Surrogate-model predictions

- GaN (P63mc), interstitial B atoms carrying total charge -1, wurtzite: ML-estimated HSE06 migration enthalpy 1.69 eV
- SiC, substitutional Mo on the C sublattice diffusing with a C vacancy in the +3 charge state, 4H: surrogate HSE06 long-range migration barrier 5.32 eV
- Sc2O3 (Ia-3), As_Sc-V_Sc pair in the -1 charge state, bixbyite: ML-r2SCAN migration barrier 2.55 eV
- wurtzite ZnO, N_int carrying total charge 0: estimated r2SCAN migration enthalpy 1.73 eV
- TiSi2 (Fddd), Mg migration by the vacancy mechanism, C54, on Ti's site, paired with a vacancy of Ti: estimated r2SCAN migration barrier 4.17 eV
- InGaAs2 (P-4m2), Mo on interstitial sites in charge state +4, ordered zinc-blende: ML-HSE06 migration barrier 1.47 eV
- Si (Fd-3m), Nb hopping via vacancies, diamond-cubic, on Si's site, paired with a vacancy of Si, charge +1: surrogate HSE06 migration enthalpy 2.09 eV
- zinc-blende BAs, substitutional Sb on the B sublattice diffusing with a B vacancy carrying total charge -1: surrogate r2SCAN migration energy 3.84 eV
- Si2N2O (Cmc21), F(i)(+1), orthorhombic: surrogate HSE06 energy barrier for diffusion (excluding formation) 1.68 eV
- GaSb (F-43m), interstitial Pd diffusion, zinc-blende, charge 0: estimated r2SCAN rate-limiting migration barrier 0.28 eV
- ZrO2, Au_i with charge +3, tetragonal: ML-predicted HSE06 migration barrier 2.27 eV
- CdTe (F-43m), C_Te bound to a nearest-neighbour Te vacancy in the +2 charge state, zinc-blende: ML-r2SCAN migration energy 1.32 eV
- Ga2O3 (C2/m), He migration by the interstitial mechanism, β-phase, charge 0: ML-estimated HSE06 migration barrier 0.55 eV
- cuprite Cu2O, Sn atom at an interstitial site carrying total charge +2: ML-r2SCAN activation energy for migration 0.6 eV
- garnet Y3Al5O12, Cl_O–V_O pair carrying total charge +1: estimated r2SCAN migration barrier 3.53 eV
- C, Hf atom at an interstitial site [+4], diamond-cubic: estimated r2SCAN hopping barrier for long-range diffusion 2.71 eV
- wurtzite AlN, +4 state of Mo atom at an interstitial site: ML-r2SCAN diffusion barrier 2.21 eV
- bcc Nb, Pd_Nb–V_Nb pair: ML-estimated r2SCAN activation energy for migration 1.23 eV
- AlAs (F-43m), P migration by the interstitial mechanism, zinc-blende, charge -1: surrogate r2SCAN migration barrier 0.93 eV
- InGaZnO4 (P2/m), interstitial tungsten diffusion, ordered crystalline, charge +3: ML-r2SCAN diffusion barrier 1.22 eV
- GaP (F-43m), interstitial ruthenium diffusion, zinc-blende, charge 0: surrogate r2SCAN energy barrier for diffusion (excluding formation) 0.89 eV
- zinc-blende ZnSe, interstitial As atom in charge state +3: ML-predicted HSE06 migration barrier 1.13 eV
- LaAlO3 (R-3c), interstitial As diffusion, rhombohedral, charge +5: ML-predicted r2SCAN hopping barrier for long-range diffusion 2.66 eV
- Ag (Fm-3m), interstitial He, fcc: estimated r2SCAN rate-limiting migration barrier 0.11 eV